formula & symmetry & theory & result \\
\hline
orthorhombic Sb₂TiO₅ & Cmc2₁, orthorhombic & ML-r2SCAN & minimum lattice thermal conductivity 0.787 W/(m K) \\
tetragonal Rh₅Sc₂MgC₂ & P4/mbm, tetragonal & ML-r2SCAN & unscreened plasma energy of free electrons 3.52 eV \\
orthorhombic Ir₃Mo₂NiCo & Imm2, orthorhombic & ML-r2SCAN & reflectance (633 nm) 63.9 % \\
SiRu2O6 & Cmmm & ML-r2SCAN & lead of parallel spins over the best other order -87 meV per magnetic atom \\